Compound  Theory  n-type Schottky barrier [eV]
Rh(001)/LaAlO₃(112̄0)  ML-r2SCAN+rVV10 with HSE06 band edges  2.04
Pt(111)/LaOBr(001)  ML-r2SCAN+rVV10 with HSE06 band edges  2.29
Ba(110)/MgO(001)  ML-r2SCAN+rVV10 with HSE06 band edges  2.09
CoAl(110)/Sr-terminated SrZrO₃(101)  ML-r2SCAN+rVV10 with HSE06 band edges  1.62
W(110) on SrSnO3(001) (orthorhombic perovskite structure)  ML-r2SCAN+rVV10 with HSE06 band edges  -0.13
Zn(0001)/NaF(110)  ML-r2SCAN+rVV10 with HSE06 band edges  3.15
TiN(001)/SnO2-terminated BaSnO₃(001)  ML-r2SCAN+rVV10 with HSE06 band edges  -0.70
Zr(0001)/rutile-type TiO₂(101)  ML-r2SCAN+rVV10 with HSE06 band edges  0.38
Mo(110) on YVO4(110) (zircon structure)  ML-r2SCAN+rVV10 with HSE06 band edges  0.36
Os(0001) on ZrO2(110) (polar orthorhombic hafnia structure)  ML-r2SCAN+rVV10 with HSE06 band edges  2.41
Na(110)/anatase-type TiO₂(001)  ML-r2SCAN+rVV10 with HSE06 band edges  -0.11
Al3Sc(111) on CaSnO3(001) (orthorhombic perovskite structure)  ML-r2SCAN+rVV10 with HSE06 band edges  0.19